Properties predicted by machine learning (not first-principles results)

Task: estimate the ML-r2SCAN meta-GGA result for YIn42Ni7Ir14Pt8 in Pma2.
Answer: cohesive energy 4.30 eV/atom

Task: estimate the ML-r2SCAN meta-GGA result for triclinic P8Ge5As3S8 in P1.
Answer: cohesive energy 3.44 eV/atom

Task: estimate the ML-r2SCAN meta-GGA result for Mg2NiB6 in Pbam.
Answer: cohesive energy 5.23 eV/atom

Task: estimate the ML-r2SCAN meta-GGA result for tetragonal CoRu4Ga5 in P4/mmm.
Answer: cohesive energy 4.70 eV/atom

Q: What does ML-r2SCAN meta-GGA give for tetragonal Ti5WCo4 in P4/mmm?
A: The cohesive energy is 5.33 eV/atom.

Q: What does ML-r2SCAN meta-GGA give for tetragonal Rb2K2ZrPo4 in P-4?
A: The cohesive energy is 2.93 eV/atom.

Q: What does ML-r2SCAN meta-GGA give for BaSnF6 in Cmme?
A: The cohesive energy is 4.68 eV/atom.

Task: estimate the ML-r²SCAN+rVV10 result for ZnNbGa in P63/mmc.
Answer: cohesive energy 4.11 eV/atom

Q: What does ML-r2SCAN meta-GGA give for NZP-type calcium zirconium phosphate?
A: The cohesive energy is 6.31 eV/atom.

Q: What does ML-r2SCAN meta-GGA give for tetragonal Y3Pd2Ag in P4/mmm?
A: The cohesive energy is 4.60 eV/atom.

Q: What does ML-r2SCAN meta-GGA give for hexagonal Zr4InB2Se in P-6m2?
A: The cohesive energy is 5.98 eV/atom.

Task: estimate the ML-r2SCAN meta-GGA result for ScNiCuZn in F-43m.
Answer: cohesive energy 3.80 eV/atom